- As6 Ga8 Ge1 Te1 (P3): ML-hybrid DFT (HSE06) predicted band-gap energy 1.04 eV
- C2 Nb1 Ta2 Te4 Zr1 (P3m1): ML-r2SCAN+rVV10 shear modulus μ 38.9 GPa
- O7 Sr1 W2 (P-1): ML-hybrid DFT (HSE06) clamped-ion dielectric permittivity ε(∞) 3.92
- Pnma MoO3(100) on F-43m ZnTe(110): ML-r2SCAN+rVV10 (remark: this method failed a lab check) ideal work of separation 0.20 J m⁻²
- As3 Ni4 Rb1 (001) surface (P4/mmm): ML-DFT (r2SCAN) work function φ 1.34 eV
- Ba3 O8 Tb2 (Cmce): ML-DFT (r2SCAN) shear modulus μ 42.7 GPa
- Rh (110)–single-layer WSSe (S side down) interface: ML-r2SCAN+rVV10 with HSE06 band edges (remark: this method failed a lab check) φBn 0.77 eV
- amorphous SiO2/HfO2 with a mixed-oxide dipole layer (50% Dy, 50% Lu, 10.9×10¹⁴ cations/cm²): ML-DFT (r2SCAN) (remark: a learned potential made the glass; this method failed a lab check; the HfO2 is largely crystalline) shift in threshold voltage -0.309 V
- HfGe in contact with InAlP2 (110): ML-DFT (r2SCAN) interface energy per unit area 0.55 J m⁻²
- bcc Ca, dilute Ni solute: ML-DFT (r2SCAN) ΔH_sol (elemental solute reference) 0.74 eV
- O4 Ta1 V1 (I4_1md): ML-r2SCAN+U (remark: without LO-TO splitting) maximum zone-center phonon frequency (no LO-TO splitting) 840 cm⁻¹
- orthorhombic BeAl2O4 (100) on top of hexagonal MoS2 (0001): ML-r2SCAN+rVV10 with HSE06 band edges valence band offset (BeAl2O4 relative to MoS2) -0.94 eV
- Ca3 Rh1 (010) surface (Cmcm): ML-r2SCAN+rVV10 work function φ 2.83 eV
- K4Li6Ta5Tl5S20 (P1): ML-DFT (r2SCAN) bulk modulus 16.3 GPa
- Ca2Y2Cu2Te3O3 (Cmc21): ML-DFT (r2SCAN) clamped-ion dielectric permittivity ε(∞) 7.14
- Ge3 La2 Pd4 Sb1 (C2/m): ML-DFT (r2SCAN) plasma frequency 4.12 eV
- Cmc21 WP2(010) on Fm-3m CoSi2(111): ML-r2SCAN+rVV10 (remark: this method failed a lab check) ideal work of separation 1.82 J m⁻²
- monolayer WSe2 on TaSe2: ML-r2SCAN+rVV10 unrelaxed interfacial cleavage energy 0.32 J m⁻²
- SrSn0.75Ti0.25O3/K0.5Na0.5TaO3 on LaGaO3(001): an ML model of a dielectric-dependent hybrid+SOC (remark: this method failed a lab check) conduction band offset (K0.5Na0.5TaO3 relative to SrSn0.75Ti0.25O3) -1.29 eV
- rhombohedral Ba3Nb2O8 (0001) on top of hexagonal Na3P (0001): ML-r2SCAN+rVV10 with HSE06 band edges valence band offset (Ba3Nb2O8 relative to Na3P) -3.67 eV
- Al5 Sb1 Ti2 (010) surface (Cmmm): ML-DFT (r2SCAN) work function φ 4.11 eV
- Ca1 O3 Pd1 (C222_1): ML-DFT (r2SCAN) average electron effective mass 2.15 m0
- Cu1 Fe4 Ni3 (100) surface (Im-3m): an ML model of the study of adsorption in HSE06+D4 (starting from r2SCAN's structures) energy of adsorption of hydrogen from D4-corrected HSE06 -0.75 eV
- PbAu2ScAl3O11 (P63mc), (10-10) surface: ML-DFT (r2SCAN) VBM depth below vacuum 6.64 eV